* amorphous As45Ge20Te35: ML-r2SCAN+D3 (remark: a learned potential made the glass) formation energy per atom 0.09 eV atom⁻¹
* Sn13Pd10Pt10 (Amm2): ML-DFT (r2SCAN) ωp 3.71 eV
* trigonal Ga2S3 (P321), gallium antisite on the sulfur site: ML-DD-RSH-CAM (remark: further charges may be stable) ε(-/0) − Ev 2.36 eV
* monoclinic Ag2CdSiSe2S2 (C2): ML-DFT (r2SCAN) high-frequency dielectric constant 6.44
* (001) orthorhombic Rb2GeP2 surface (Ibam), from the bulk band edges: ML-hybrid DFT (HSE06) IP 2.88 eV
* (210) orthorhombic AlAsO3 surface (Pnma): ML-DFT (r2SCAN) specific surface energy 0.36 J m-2
* (110) monoclinic Zn3Ag6Se4S11 surface (Cc): ML-DFT (r2SCAN) IP 5.39 eV
* Ga2AsSb with a ZnO overlayer: ML-r2SCAN with hybrid band edges (remark: a learned potential made the glass; this method failed a lab check) electron barrier height -0.08 eV
* monoclinic AlZr2O4(AsO4) (Cm): ML-DFT (r2SCAN) hole mass 3.6 mₑ
* hexagonal Ti35Ta (P-6m2): ML-DFT (r2SCAN) ωp 2.06 eV
* (001) tetragonal CaCdSe2 surface (P-4m2): ML-r2SCAN+rVV10 IP 6.04 eV
* trigonal La3Fe2CrO9 (P-3): ML-r2SCAN+U electron band mass 6.7 mₑ
* MgV3As4 (P-3m1): ML-DFT (r2SCAN) predicted band-gap energy 0.00 eV
* (001) orthorhombic Ba4Sr11Ga14Sb12 surface (Cmcm): ML-r2SCAN+rVV10 vacuum work function 3.28 eV
* tetragonal TiV2MoO10 (P4): ML-r2SCAN+U and HSE06 static relative permittivity 36.3
* Ir(001) on Si-ended La2SiO5(010) (X1 oxyorthosilicate structure): ML-r2SCAN+rVV10 with HSE06 band edges n-SBH 2.91 eV